aluminum fluoride (0001) on top of zirconium diselenide (0001) was studied in ML-r²SCAN+rVV10 (remark: this method failed a lab check), where its W_sep equals 0.14 J/m². palladium(100) on top of titanium(0001) was studied in ML-r²SCAN+rVV10 (remark: this method failed a lab check), where its W_sep equals 5.93 J/m².